Properties predicted by machine learning for possibly hypothetical materials

When the Al<sub>x</sub>Ga<sub>1−x</sub>As (x = 0.3125)/In<sub>x</sub>Ga<sub>1−x</sub>P (x = 0.3125) heterojunction on GaAs<sub>0.5</sub>Sb<sub>0.5</sub>(001) is calculated with ML-HSE06 + spin-orbit coupling (remark: this method failed a lab check), the hole barrier from the first layer into the second is 0.16 eV.

We ran ML-HSE06 + spin-orbit coupling on the Al<sub>0.125</sub>Ga<sub>0.875</sub>As<sub>0.375</sub>Sb<sub>0.625</sub>/GaAs<sub>1−x</sub>Sb<sub>x</sub> (x = 0.375) heterojunction on InP(001) (remark: this method failed a lab check) and found that its hole barrier from the first layer into the second is 0.10 eV.

We ran ML-HSE06 + spin-orbit coupling on the In<sub>0.1875</sub>Al<sub>0.125</sub>Ga<sub>0.6875</sub>As<sub>0.5</sub>P<sub>0.5</sub>/In<sub>x</sub>Al<sub>1−x</sub>P (x = 0.3125) heterojunction on GaAs<sub>0.5</sub>Sb<sub>0.5</sub>(001) (remark: this method failed a lab check) and found that its hole barrier from the first layer into the second is 0.48 eV.

When the Al<sub>0.125</sub>Ga<sub>0.875</sub>As<sub>0.625</sub>Sb<sub>0.375</sub>/Al<sub>0.125</sub>Ga<sub>0.875</sub>As<sub>0.125</sub>Sb<sub>0.875</sub> heterojunction on InAs<sub>0.3125</sub>P<sub>0.6875</sub>(110) is calculated with ML-HSE06 + spin-orbit coupling (remark: this method failed a lab check), the hole barrier from the first layer into the second is -0.33 eV.

We ran ML-HSE06 + spin-orbit coupling on the Hg<sub>0.375</sub>Cd<sub>0.1875</sub>Mg<sub>0.4375</sub>Se/CdS<sub>1−x</sub>Se<sub>x</sub> (x = 0.125) heterojunction on In<sub>0.25</sub>Al<sub>0.75</sub>As(001) (remark: this method failed a lab check) and found that its hole barrier from the first layer into the second is 0.49 eV.

We ran ML-HSE06 + spin-orbit coupling on the Al<sub>0.125</sub>Ga<sub>0.875</sub>As<sub>0.1875</sub>Sb<sub>0.8125</sub>/In<sub>0.5625</sub>Al<sub>0.0625</sub>Ga<sub>0.375</sub>As heterojunction on In<sub>0.5625</sub>Al<sub>0.0625</sub>Ga<sub>0.375</sub>As(001) (remark: this method failed a lab check) and found that its hole barrier from the first layer into the second is 0.65 eV.

When the In<sub>x</sub>Al<sub>1−x</sub>P (x = 0.5625)/GaAs<sub>1−x</sub>P<sub>x</sub> (x = 0.4375) heterojunction on GaAs(001) is calculated with ML-HSE06 + spin-orbit coupling (remark: this method failed a lab check), the hole barrier from the first layer into the second is -0.56 eV.

We ran ML-HSE06 + spin-orbit coupling on Ge/Si0.875Ge0.125 on Si0.6875Ge0.3125(001) (remark: this method failed a lab check) and found that its hole barrier from the first layer into the second is 0.83 eV.

We ran ML-HSE06 + spin-orbit coupling on the CdTe/Hg<sub>x</sub>Cd<sub>1−x</sub>Te (x = 0.125) heterojunction on In<sub>0.375</sub>Ga<sub>0.625</sub>Sb(001) (remark: this method failed a lab check) and found that its hole barrier from the first layer into the second is -0.08 eV.

When the In<sub>x</sub>Ga<sub>1−x</sub>P (x = 0.125)/AlAs heterojunction on GaAs(001) is calculated with ML-HSE06 + spin-orbit coupling (remark: this method failed a lab check), the hole barrier from the first layer into the second is 0.25 eV.

We ran ML-HSE06 + spin-orbit coupling on the In<sub>0.125</sub>Al<sub>0.5625</sub>Ga<sub>0.3125</sub>As/Al<sub>0.3125</sub>Ga<sub>0.6875</sub>As<sub>0.8125</sub>P<sub>0.1875</sub> heterojunction on GaAs<sub>0.3125</sub>P<sub>0.6875</sub>(001) (remark: this method failed a lab check) and found that its hole barrier from the first layer into the second is 0.03 eV.

We ran ML-HSE06 + spin-orbit coupling on the In<sub>x</sub>Ga<sub>1−x</sub>As (x = 0.5625)/Zn<sub>0.625</sub>Mg<sub>0.375</sub>S<sub>0.6875</sub>Se<sub>0.3125</sub> heterojunction on InP(001) (remark: this method failed a lab check) and found that its hole barrier from the first layer into the second is 1.31 eV.

When GaAs/AlAs0.8125Sb0.1875 on GaP(001) is calculated with ML-HSE06 + spin-orbit coupling (remark: this method failed a lab check), the hole barrier from the first layer into the second is 0.19 eV.

We ran ML-HSE06 + spin-orbit coupling on the Al<sub>x</sub>Ga<sub>1−x</sub>Sb (x = 0.1875)/Al<sub>0.9375</sub>Ga<sub>0.0625</sub>As<sub>0.5</sub>Sb<sub>0.5</sub> heterojunction on InAs<sub>0.8125</sub>Sb<sub>0.1875</sub>(110) (remark: this method failed a lab check) and found that its hole barrier from the first layer into the second is 0.49 eV.

We ran ML-HSE06 + spin-orbit coupling on the GaAs<sub>1−x</sub>P<sub>x</sub> (x = 0.3125)/In<sub>x</sub>Al<sub>1−x</sub>P (x = 0.1875) heterojunction on GaAs(001) (remark: this method failed a lab check) and found that its hole barrier from the first layer into the second is 0.76 eV.

We ran ML-HSE06 + spin-orbit coupling on the In<sub>0.4375</sub>Ga<sub>0.5625</sub>As<sub>0.5625</sub>P<sub>0.4375</sub>/In<sub>0.1875</sub>Al<sub>0.25</sub>Ga<sub>0.5625</sub>As<sub>0.75</sub>Sb<sub>0.25</sub> heterojunction on GaAs(001) (remark: this method failed a lab check) and found that its hole barrier from the first layer into the second is -0.44 eV.